In place of calculations or measurements, all entries below give a machine-learned model's estimate of what the named method would yield. Some random noise has been added.

For Be(0001) in contact with NiSi2(110) (fluorite structure) across an interface containing an amount of B equivalent to 0.17 ML (remark: this method has passed no lab check, and failed one on pairs that react), the relaxed separation work expected from estimated r2SCAN+rVV10 is 2.58 J/m2.
The estimated r2SCAN relaxed adhesion energy (work per area to split the interface, minimized over which surface keeps the impurity) for the Nb(110)/B-ended Ta2B(001) (CuAl2 structure) interface after the addition of O at 12.0 atoms per nm² (remark: not checked against measurements) is 0.8 J/m2.
Result for an overlayer of CoAl(110) on Mo-ended A15-type Mo3Si(001) with a sheet density of 3.5e14 Cl atoms per cm² at the buried interface (remark: this method has passed no lab check, and failed one on pairs that react), estimated r2SCAN+rVV10 level, interfacial work of separation (both surfaces relaxed, impurity retained by the one that binds it more strongly): 1.1 J/m2.
In this work, the relaxed work of separation for the Ir(001)/Nb2C(01-11) (anti-CdI2 structure) boundary decorated with 1.0e15 atoms/cm² of P (remark: not checked against measurements) at the estimated r2SCAN level is about 2.1 J/m2.
When the Pd(001)/CaO(001) (rock salt structure) stack with P at 0.38 monolayer coverage between the layers (remark: not checked against measurements) is treated with estimated r2SCAN, the interfacial work of separation (both surfaces relaxed, impurity retained by the one that binds it more strongly) is about 0.51 J/m2.
Going by estimated r2SCAN+rVV10, the work of separation (relaxed, with the impurity staying on whichever surface gives the lower energy) for In(101)/Co2Si-type Ni2Si(210) with C at 1.33 monolayer coverage between film and substrate (remark: this method has passed no lab check, and failed one on pairs that react) should be 1.0 J/m2.
The estimated r2SCAN relaxed separation work (lower of the values for leaving the impurity on the film or on the substrate) for the Sn(100)/rhombohedral trifluoride-type AlF3(01-12) interface with S at 2.1 atoms per nm² (remark: not checked against measurements) is about 0.3 J/m2.
The estimated r2SCAN+rVV10 number for the work of separation of Sn(100) on tugarinovite-type MoO2(100) with an amount of F equivalent to 0.42 ML trapped beneath the film (remark: this method has passed no lab check, and failed one on pairs that react) is about 0.56 J/m2.
The relaxed separation energy per unit area for the Be(0001)/YB2(10-11) (aluminium diboride structure) boundary decorated with a sheet density of 2.5e14 N atoms per cm² (remark: this method has passed no lab check, and failed one on pairs that react), according to estimated r2SCAN+rVV10, is about 2.6 J/m2.
The value we adopt for the estimated r2SCAN+rVV10 interfacial work of separation (both surfaces relaxed, impurity retained by the one that binds it more strongly) of Be(0001) deposited over 8.6 atoms/nm² of S on Nb-ended NbB2(0001) (aluminium diboride structure) (remark: this method has passed no lab check, and failed one on pairs that react) is 0.68 J/m2.
For the relaxed interfacial work of separation for Pd(001) on RuO2(110) (rutile structure) with 7.1e14 B atoms per square centimetre between them (remark: this method has passed no lab check, and failed one on pairs that react), the estimated r2SCAN+rVV10 value is about 2.4 J/m2.
In the case of RuAl(110) deposited over Cl at a dose of 5.9e14 cm^-2 on W2C(101) (ζ-Fe2N structure) (remark: not checked against measurements), the work of separation after relaxation from estimated r2SCAN is 0.17 J/m².
We consider Cu(001) on ZnO(10-10) (wurtzite structure) with 7.0e14 Cl atoms per square centimetre between them (remark: this method failed a lab check: a work of adhesion's change between two substrates), for which the estimated r2SCAN+rVV10 relaxed separation work is about 0.5 J/m2.
For the relaxed separation work (lower of the values for leaving the impurity on the film or on the substrate) of the interface between Sn(100) and Nb-ended 211 MAX-type Nb2AlC(0001) containing Cl at a coverage of 1.10 ML (remark: this method has passed no lab check, and failed one on pairs that react), estimated r2SCAN+rVV10 yields 0.5 J/m².
The short answer is that the estimated r2SCAN relaxed work of separation for β-NaFeO2-type LiGaO2(100) covered first with 4.2 atoms of C per square nanometre and then with Zn(0001) (remark: not checked against measurements) is 1.3 J/m2.
The estimated r2SCAN relaxed separation work for Mo2C(111) (ζ-Fe2N structure) coated with NiAl(110), with 6.1e14 atoms/cm² of C at the boundary (remark: not checked against measurements) is 2.3 J/m2.
